These calculated values have been blurred a little, so none is exact

Within approximate HSE06, one Si atom in place of a host Hf atom and the Al_Hf substitutional defect on neighbouring sites in Hf0.5Zr0.5O2 in hafnia's polar orthorhombic form, with Hf and Zr in alternate (001) planes (remark: the host may rearrange around Al_Hf–Si_Hf(+1)) is found to have a binding energy associated with Al_Hf(0) + Si_Hf(+1) → Al_Hf–Si_Hf(+1) of 0.27 eV.
Ge substituting for Si next to a V_Si vacancy in α-quartz SiO2 was studied in approximate HSE06 (remark: Ge_Si–v_Si(-4) has rearranged away from the named sites; Ge_Si–v_Si(-4) may not be converged; Ge_Si–v_Si can rearrange into a lower defect; v_Si(-4) may not be converged), where its binding energy (attraction positive) for Ge_Si(0) + v_Si(-4) → Ge_Si–v_Si(-4) equals 0.5 eV.
The first-neighbour pair formed by Si substituting for C and Ge at a site normally held by C in diamond (C) was studied in approximate HSE06, where its +1/0 level relative to the VBM equals 0.81 eV.
An Y_Al substitution in wurtzite AlN (P63mc) was studied in approximate HSE06 (remark: at or just beyond a band edge in HSE06), where its transition level for 0/-1 relative to the VBM equals 5.63 eV.
Within approximate HSE06, the V_O-V_O pair in θ-Al2O3 (remark: v_O–v_O(+4) has rearranged away from the named sites; v_O–v_O(+4) may not be converged) is found to have a binding energy (positive if they attract) (Fermi level at the valence band's top) of -0.46 eV.
Within approximate HSE06, the Ti_Mo-V_S complex in 2H-MoS2 (P63/mmc) is found to have a binding energy of the pair in charge state -1 of 0.32 eV.
Within approximate HSE06, one Cu atom in an interstitial position next to La at a site normally held by Hf in monoclinic HfO2 (P21/c) is found to have a transition level above valence band (0/-2) of 4.92 eV.
Within approximate HSE06, the nearest-neighbour pair of a vacant O site and one Ga atom in place of a host Zn atom in crystalline InGaZnO4, with Ga and Zn ordered in rows is found to have a binding energy of the +1 complex of -0.14 eV.
The 1NN complex of a vacancy on the O sublattice with substitutional Sr on the La site in hexagonal La2O3 was studied in approximate HSE06, where its location of ε(0/-1) above the valence band edge equals 4.29 eV.
The B_Ga substitutional defect paired with substitutional C on the Ga site at nearest-neighbour distance in wurtzite GaN was studied in approximate HSE06, where its +2/+1 charge-state transition energy above the VBM equals 0.26 eV.
The Ga_Mg-Ti_Mg complex in rock-salt MgO was studied in approximate HSE06, where its binding energy (positive if they attract) (Fermi level at mid-gap) equals -0.82 eV.
Zr replacing an Y atom next to a H atom at an interstitial site in bixbyite Y2O3 was studied in approximate HSE06, where its energy released by the reaction Zr_Y(0) + H_i(-1) → Zr_Y–H_i(-1) equals -0.13 eV.
N on Se's site next to Nb on W's site in bulk 2H-WSe2 was studied in approximate HSE06, where its binding energy (positive if they attract) (N_Se(-1) + Nb_W(-1) → N_Se–Nb_W(-2)) equals -0.09 eV.
Zn in interstitial configuration in the 0 charge state in Ge (diamond-cubic) was studied in approximate HSE06 (remark: At the lowest form or the saddle a carrier is only weakly bound, and spreads over much of the supercell), where its migration barrier (in all three dimensions) equals 1.16 eV.
A complex of Sc substituting for Zr and La occupying one Zr site at nearest-neighbour separation in monoclinic ZrO2 was studied in approximate HSE06 (remark: the host may rearrange around La_Zr–Sc_Zr(+1); a lower state of La_Zr–Sc_Zr(+1) may be missing; the host may rearrange around La_Zr(+1)), where its binding energy (positive if they attract) (La_Zr(+1) + Sc_Zr(0) → La_Zr–Sc_Zr(+1)) equals 2.09 eV.
Within approximate HSE06, substitutional P on the In site and one Cd atom in place of a host In atom on neighbouring sites in zinc-blende InP (F-43m) is found to have a defect-pair binding energy for Cd_In(-1) + P_In(0) → Cd_In–P_In(-1) of 0.36 eV.